Machine-learning estimates, not calculations

a fcc Th (100)/CrB-type TaB (010) stack was studied in ML-estimated r2SCAN+rVV10, where its separation work equals 3.79 J/m2.

a chalcopyrite CuAlTe2 (001)/cubic CdSe (100) stack was studied in ML-estimated r2SCAN+rVV10, where its separation work equals 1.44 J/m2.

Within ML-estimated r2SCAN+rVV10, Fd-3m LuIr2(110) on P4132 Nb3Al2C(110) is found to have a separation work of 5.18 J/m2.

Within ML-estimated r2SCAN+rVV10, a hexagonal Zn (10-10)/WC-type ZrTe (10-11) stack is found to have a separation work of 1.88 J/m2.

Within ML-estimated r2SCAN+rVV10, a bcc Nb (110)/cubic K2SiF6 (110) stack (remark: this method failed a lab check: work of separation) is found to have a separation work of 0.47 J/m2.

Within ML-estimated r2SCAN+rVV10, a hexagonal TiB2 (10-12)/cubic MgSe (100) stack (remark: this method failed a lab check: work of separation) is found to have a separation work of 1.45 J/m2.

Pbca PdSe2(001) on R-3m LaCuO2(01-12) was studied in ML-estimated r2SCAN+rVV10, where its separation work equals 0.59 J/m2.

Within ML-estimated r2SCAN+rVV10, Ta(110) on B-ended MgB2(10−14) (aluminium diboride structure) (remark: this method has passed no lab check, and failed one on pairs that react) is found to have an ideal work of separation (W_sep) of 3.42 J/m2.

a Heusler Co2MnSn (100)/hexagonal AuSn (10-10) stack was studied in ML-estimated r2SCAN+rVV10, where its separation work equals 2.72 J/m2.

an orthorhombic LaRh (001)/rock-salt InTe (100) stack was studied in ML-estimated r2SCAN+rVV10, where its separation work equals 1.73 J/m2.

a cubic Pd3Sn (100)/C49 ZrSi2 (010) stack was studied in ML-estimated r2SCAN+rVV10, where its separation work equals 4.36 J/m2.

a cubic CoSi2 (110)/trigonal Tm2O2S (01-11) stack was studied in ML-estimated r2SCAN+rVV10 (remark: this method failed a lab check: work of separation), where its separation work equals 1.33 J/m2.

Within ML-estimated r2SCAN+rVV10, a hexagonal Ti (0001)/cubic LaPb3 (111) stack is found to have a separation work of 2.56 J/m2.

Within ML-estimated r2SCAN+rVV10, a cubic ScSb (100)/CsCl-type NdCd (100) stack is found to have a separation work of 1.59 J/m2.

Within ML-estimated r2SCAN+rVV10, a monoclinic Pd5B2 (100)/orthorhombic Pd2B (101) stack is found to have a separation work of 3.84 J/m2.

Within ML-estimated r2SCAN+rVV10, Rh (001) deposited on OsO2 (110) (remark: this method has passed no lab check, and failed one on pairs that react) is found to have an ideal work of separation (W_sep) of 2.64 J/m2.